Estimated by a model fitted to DFT

crystal  symmetry  system  method  migration barrier [eV]
rhombohedral lithium metatantalate  R3c  Se_i diffusion, net charge 0  ML-predicted DFT-r2SCAN  0.84
bixbyite scandium(III) oxide  Ia-3  F_i diffusion, singly negative  estimated DFT-r2SCAN  1.72
monoclinic zirconium oxide  P21/c  Sb_i diffusion, triply positive  ML-predicted DFT-r2SCAN  2.41
zinc-blende gallium(III) arsenide  F-43m  O_i diffusion, net charge 0  estimated DFT-HSE06  2.09
orthorhombic disilicon dinitride oxide  Cmc21  Fe_i diffusion, singly positive  surrogate DFT-HSE06  0.41
4H-carborundum  P63mc  diffusion of the Cl_C-V_C complex, singly positive  surrogate DFT-r2SCAN  4.12
corundum aluminium oxide  R-3c  diffusion of the W_Al-V_Al complex, doubly negative  surrogate DFT-r2SCAN  2.9
SiGe  F-43m  Cr migration by the interstitial mechanism, ordered zinc-blende, charge +3  surrogate DFT-HSE06  1.3